Surrogate-model predictions

Pm-3m NbO(100) on P-3m1 PdTe2(0001) was studied in ML-estimated r²SCAN+rVV10, where its ideal work of separation (W_sep) equals 2.21 J/m^2. Within ML-estimated r²SCAN+rVV10, P-62m TaN(11-20) on P-6m2 MoP(10-10) is found to have an ideal work of separation (W_sep) of 1.33 J/m^2. Within ML-estimated r²SCAN+rVV10, NbAs (001) deposited on Mo (100) is found to have an ideal work of separation (W_sep) of 4.51 J/m^2. Within ML-estimated r²SCAN+rVV10, PdTe2 (0001) deposited on Y2Si2O7 (110) (remark: this method failed a lab check: work of separation) is found to have an ideal work of separation (W_sep) of 0.43 J/m^2.